Rough figures, taken from calculations and perturbed at random

GaN, substitutional arsenic on the nitrogen site adjacent to substitutional arsenic on the nitrogen site by approximate HSE06 → association energy (Fermi level at the conduction band minimum, positive if bound) -0.16 eV
Si, aluminum on a lattice site adjacent to zinc on a lattice site by approximate HSE06 → association energy (neutral pair from neutral constituents, positive if bound) 1.24 eV
monoclinic HfO2 (space group P21/c), substitutional calcium on the hafnium site adjacent to substitutional titanium on the hafnium site by approximate HSE06 (remark: the host may rearrange around Ca_Hf–Ti_Hf(0); the host may rearrange around Ca_Hf(0)) → association energy (Ca_Hf^{×} + Ti_Hf^{×} ⇌ (Ca_Hf-Ti_Hf)^{×}, positive if bound) 0.75 eV